Estimated by a model fitted to DFT

{"formula": "monoclinic HfO2", "case": "Sc–Cd defect pair (ScHf–CdHf)", "xc": "ML-predicted HSE06", "pairing energy (energy cost of separating the pair) for (Cd(Hf)-Sc(Hf))²⁺ formed from Cd(Hf)⁺ + Sc(Hf)⁺ [eV]": 0.49}